Surrogate-model predictions

Formula, Case, Method, Remark, Result
monoclinic HfO2, nearest-neighbor pair of substitutional selenium on the oxygen sublattice and a magnesium atom occupying a hafnium site, estimated HSE06, shallow levels aren't counted, transition level below conduction band (+2/0) 3.59 eV
α-Al2O3, Ge on Al's site next to Na on Al's site, surrogate HSE06, shallow levels aren't counted, transition level below conduction band (+2/+1) 7.78 eV